Estimates, from a fitted model

Columns: ML-estimated volume per atom [Å³]; ML-estimated Debye θ [K]
Ho2O7V2 pyrochlore: 11.43, 479
Rb0.96K0.04GeCl3: 30.9, 158
AgDySe2: 24.8, 201
C8Li7CuO2Te: 13.09, 355
EuTaO4 (europium orthotantalate): 12.57, 401
HfPdSr: 25.2, 188
KPdS3Sb: 25.2, 191
Cs3Dy6Li9Se3Te16: 29.8, 174
ClH3NaO3P: 13.01, 315
Re7Te3: 19.16, 192
ClGa2S3: 23.6, 239
Cd0.9Hg0.1S: 25.1, 207
Cl5K1.75NRb0.25Te: 27.4, 165
RbMnAg3C6N4.5O1.5: 19.21, 184
CsGa3Te5: 35.4, 147
Tb3Ga2: 25.8, 231
SrH14C4N2O7: 8.81, 355
NO3Zn: 11.20, 348
La2.97Bi0.03BWO9: 13.39, 352
Br2Li18MgO9: 10.71, 639
Ba2H4Li: 16.73, 285
EuGdMnP5Sn: 20.5, 296
InGeAg2: 19.10, 172
Fe2Hg4Rb2Se5Te3: 30.5, 135
B3Co7La2: 12.63, 386
AgAs4DyO12: 13.81, 356
F2K2La2O9S3: 15.21, 327
MoAg6H5O3F3 (C2/c): 12.42, 203
LiSeH6C3O6: 10.02, 304
C5H8S2TeCl4: 15.56, 182
CoNP: 10.38, 776
As2F17H: 14.28, 178